# Properties predicted by machine learning for materials that may not exist (not simulated directly)

Calculations on a film of a-B0.8Hf0.2O1.6 on Si3Ge with ML-r²SCAN with hybrid band edges (remark: a learned potential made the glass; this method failed a lab check) yield a conduction band offset (CBO, B0.8Hf0.2O1.6 minus Si3Ge) of 3.1 eV. With ML-r²SCAN with hybrid band edges, we obtain for a film of a-Nb0.8Mg0.2O1.6N0.4 on 4H-SiC (remark: a learned potential made the glass; this method failed a lab check) a conduction band offset (CBO, Nb0.8Mg0.2O1.6N0.4 minus 4H-SiC) of -0.6 eV. With ML-r²SCAN with hybrid band edges, we obtain for a film of a-Ti0.6Sc0.4O1.31N0.33 on silicon (remark: a learned potential made the glass; this method failed a lab check) a conduction band offset (CBO, Ti0.6Sc0.4O1.31N0.33 minus Si) of 0.2 eV. With ML-r²SCAN with hybrid band edges, we obtain for amorphous Al0.9Ba0.1O1.05N0.26 on Ge (remark: a learned potential made the glass; this method failed a lab check) a conduction band offset (CBO, Al0.9Ba0.1O1.05N0.26 minus Ge) of 2.4 eV.